Formula	Symmetry	Case	Theory	Remark	Result
VMn6Al6	Imm2, #44	-	ML-DFT (r2SCAN)	-	shear elastic modulus 76 GPa
SiNCl	Pca21	-	ML-r²SCAN+rVV10	-	predicted band-gap energy 5.86 eV
ordered GeTe0.75Se0.25	R3m, #160	-	ML-HSEsol	-	low-frequency dielectric constant 91
amorphous As70Ba17La13 oxide	-	-	ML-DFT (r2SCAN)	a learned potential made the glass	dielectric constant κ (static) 11.4
KLuW	P-3m1, #164	-	ML-hybrid DFT (HSE06)	-	predicted band-gap energy 6.25 eV
Rh3Te2 contact on α-Ga2O3(0001)	-	-	ML-r²SCAN with HSE06 band edges	this method failed a lab check	electron Schottky barrier 2.11 eV
gallium(III) phosphide	F-43m, #216	O incorporated on the P sublattice	ML-hybrid DFT (HSE06)	further charges may be stable	(+/0) thermodynamic transition level above the valence band edge 1.26 eV
V6Sb5(112) slab	C2/c, #15	-	ML-DFT (r2SCAN)	-	r²SCAN adsorption energy of S -2.00 eV
trithorium tetranitride	I-43d, #220	-	ML-r²SCAN and r²SCAN+rVV10	-	low-frequency dielectric constant 45.2
amorphous Ga40Si6Se54	-	-	ML-r²SCAN+D3	a learned potential made the glass	ΔE_form -0.58 eV per atom
U3Ni3In4	I-43d	In and U on each other's sites, charge: 0	ML-DFT (r2SCAN)	-	antisite pair formation energy (nearby sites) 1.61 eV
YScO3/Ba0.5Pb0.5TiO3 (substrate: SrZr0.25Sn0.75O3(001))	-	-	an ML model of a dielectric-dependent hybrid+SOC	this method failed a lab check	valence band offset of the first layer with respect to the second layer -0.74 eV